{"compound": "ordered BaTe0.75Se0.25", "space_group": "#47", "method": "ML-r2SCAN+rVV10", "Debye temperature of the mean phonon frequency [K]": 158}
{"compound": "CeFe2Ge2", "space_group": "#10", "method": "ML-r2SCAN", "permittivity at 633 nm (ε1)": 1}